All results below come from a machine-learned surrogate that estimates what the named method would give; none is a calculation or measurement. Some random noise has been added.

The predicted relaxed separation work for the Ni(001)/N-terminated TaN(11-21) (ε-TaN type) boundary decorated with zirconium at an areal density of 1.9 nm^-2 (remark: not checked against measurements), using ML-estimated r2SCAN meta-GGA, is about 3.5 J m-2.
Density functional theory with ML-estimated r2SCAN+rVV10 puts the separation energy per unit area (after relaxation, impurity kept on the side that minimizes the energy) for the interface between Ag(111) and B-terminated aluminium diboride-type VB2(0001) containing 5.6e14 fluorine atoms per square centimetre (remark: this method has passed no lab check, and failed one on pairs that react) at 1.0 J m-2.
For Pb(111) on berlinite-type AlPO4(10-12) with a sheet density of 7.4e14 oxygen atoms per cm² where the two meet (remark: this method failed a lab check: a work of adhesion's change between two substrates), the ML-estimated r2SCAN+rVV10 film-substrate work of separation (including relaxation, with the impurity remaining on the surface where it is more stable) is about 0.35 J m-2.
The ML-estimated r2SCAN+rVV10 functional places the relaxed separation work (lower of the values for leaving the impurity on the film or on the substrate) for the Cd(0001)/Al2O3(100) (β-gallia type) interface with nitrogen at 6.1 atoms per nm² (remark: this method failed a lab check: a work of adhesion's change between two substrates) at 0.55 J m-2.
Note that the ML-estimated r2SCAN meta-GGA relaxed work of separation for the NiAl(110)-on-α-MoB-type WB(112) interface carrying 11.3 atoms of chlorine per square nanometre (remark: not checked against measurements) is 0.43 J m-2.
This section concerns Os(0001) on TaN(10-11) (ε-TaN type) with a sheet density of 8.1e14 nitrogen atoms per cm² where the two meet (remark: not checked against measurements), whose relaxed work of separation in ML-estimated r2SCAN meta-GGA is 2.0 J m-2.
Within the ML-estimated r2SCAN+rVV10 approximation, the relaxed work of separation (impurity left on the energetically preferred surface) for Ag(111) on fluorite-type CoSi2(111) with 4.7 carbon atoms per square nanometre where the two meet (remark: this method has passed no lab check, and failed one on pairs that react) takes the value 1.91 J m-2.
Going by ML-estimated r2SCAN meta-GGA, the work of separation (relaxed separated slabs minus the joined interface, per unit area, with the impurity on its preferred side) for Sn(100) bonded to Hf-terminated orthorhombic perovskite-type SrHfO3(101) with a sheet density of 1.2e15 fluorine atoms per cm² in between (remark: not checked against measurements) should be about 0.9 J m-2.
The table lists the ML-estimated r2SCAN meta-GGA relaxed separation work for Sn(100) bonded to anti-anatase-type Mo2N(101) with 10.5 sulfur atoms per square nanometre in between (remark: not checked against measurements) as 0.6 J m-2.
Question: For Hf-terminated aluminium diboride-type HfB2(0001) covered first with 7.8 atoms of carbon per square nanometre and then with In(101) (remark: this method has passed no lab check, and failed one on pairs that react), what is the relaxed film-substrate work of separation in ML-estimated r2SCAN+rVV10? Answer: 2.42 J m-2.
The ML-estimated r2SCAN+rVV10 functional places the relaxed interfacial work of separation for the Ag(001)/ZrO2(100) (polar orthorhombic hafnia type) interface after the addition of carbon at 2/3 monolayer coverage (remark: this method failed a lab check: a work of adhesion's change between two substrates) at 0.3 J m-2.
